A machine-learned model estimated all of the following values to approximate the stated functional; they are not calculations or measurements. Some random noise has been added.

ML-estimated r2SCAN meta-GGA energy of segregation (dopant at the optimal interface site minus dopant in the semiconductor) for the WB/Si(100) heterointerface hosting the Mg-on-Si substitution (remark: an idealized interface): -3.8 eV.
System: Ta(110)/Sc2O3(110) (bixbyite structure) with 5.9 atoms of H per square nanometre between film and substrate (remark: this method failed a lab check: a work of adhesion's change between two substrates); functional: ML-estimated r2SCAN+rVV10; relaxed separation work: 1.53 J/m².
ML-estimated r2SCAN meta-GGA puts the interfacial work of separation (both surfaces relaxed, impurity retained by the one that binds it more strongly) for TaB(111) (CrB structure) coated with TiAl(101), with O at an areal density of 10.4 nm^-2 at the boundary (remark: not checked against measurements) at 1.07 J/m².
As for In(101) on TiSi-terminated Ti5Si3(10-11) (Mn5Si3 structure) with 5.7 atoms/nm² of B trapped beneath the film (remark: not checked against measurements), the work of separation (relaxed separated slabs minus the joined interface, per unit area, with the impurity on its preferred side) with ML-estimated r2SCAN meta-GGA comes out at 1.5 J/m².
Entry for interstitial Cr next to interstitial Nb in wurtzite GaN (P63mc): ML-estimated HSE06 hybrid DFT binding energy E_b (neutral pair from neutral constituents, > 0 is attractive) = 2.3 eV.
In the case of the ZrGe2 (C49)/SiGe(100) interface with an extra F atom between lattice sites (remark: an idealized interface), the dopant segregation energy (positive if the dopant prefers the semiconductor interior to every interface site) from ML-estimated r2SCAN meta-GGA is -1.1 eV.
Going by ML-estimated HSE06 hybrid DFT, the pair binding energy (neutral pair from neutral constituents, > 0 is attractive) for the Na_Hf-Ag_i associate in hafnon (HfSiO4) should be about 7.4 eV.
Q: What is the ML-estimated r2SCAN+rVV10 relaxed separation energy per unit area for the Al(001)/HfSi2(111) (C49 structure) stack with S at 9.2 atoms per nm² between the layers (remark: this method has passed no lab check, and failed one on pairs that react)? A: 1.16 J/m².
The relaxed film-substrate work of separation for W(110) in contact with TiN(110) (rock salt structure) across an interface containing F at a dose of 2.0e14 cm^-2 (remark: not checked against measurements), according to ML-estimated r2SCAN meta-GGA, is 1.86 J/m².
System: the Ga2O3/Si(100) interface with C at an interstitial site (remark: an idealized interface; a learned potential made the glass); functional: ML-estimated r2SCAN meta-GGA; segregation energy: -0.8 eV.
The interstitial trapping energy (energy before capture minus energy after, neutral charge states throughout) that ML-estimated HSE06 hybrid DFT assigns to a vacant site bordered by three Mg in substitutional positions in diamond cubic Si after capturing interstitial Sc is 2.29 eV.
The table lists the ML-estimated r2SCAN meta-GGA separation energy per unit area (after relaxation, impurity kept on the side that minimizes the energy) for the interface between Sc(0001) and TaN-terminated Ta2N(11-21) (ε-Fe2N structure) containing 5.9 atoms/nm² of C (remark: not checked against measurements) as 3.5 J/m².
Q: What is the ML-estimated HSE06 hybrid DFT total cluster binding energy for a dopant-vacancy complex of composition As3SeV in diamond cubic Si (Fd-3m) (remark: all defects neutral)? A: about 7.94 eV.
Method: ML-estimated r2SCAN meta-GGA; property: interfacial work of separation (both surfaces relaxed, impurity retained by the one that binds it more strongly); structure: an overlayer of CuPd(110) on PtCoO2(01-12) (delafossite structure) with 1.2e15 atoms/cm² of O at the buried interface (remark: not checked against measurements); value: about 1.5 J/m².
ML-estimated r2SCAN meta-GGA | the TaB2/Si(111) interface with a substitutional Se atom (remark: an idealized interface) | segregation energy | -2.5 eV
